1. amorphous Si70Ca30 oxynitride with 10% N: ML-r2SCAN with HSE06's shift (remark: a learned potential made the glass; this method failed a lab check) estimated Tauc gap 6.02 eV
2. ScZrP2 in P4/mmm, (113) surface: an ML model of the study of adsorption in HSE06 (starting from r2SCAN's structures) adsorption energy of N by HSE06 0.38 eV
3. silica in No. 15, C_O: ML-r2SCAN with HSE06 band edges (remark: further charges may be stable) transition level above valence band (0/-1) 5.03 eV
4. hafnium trisulfide in No. 63, Br_S: ML-HSE06 hybrid DFT (remark: further charges may be stable) transition level above valence band (+1/0) 1.68 eV